Mg2Sb3Yb    ML-estimated bulk modulus K    39.5 GPa
ZnGeSb2    ML-estimated bulk modulus K    59 GPa
AgMnO2    ML-estimated bulk modulus K    88 GPa
Ce0.8La0.2Cu2.2Sn2    ML-estimated bulk modulus K    61 GPa
SnNiBr6    ML-estimated bulk modulus K    6.8 GPa
Bi2BaSe4    ML-estimated bulk modulus K    38.0 GPa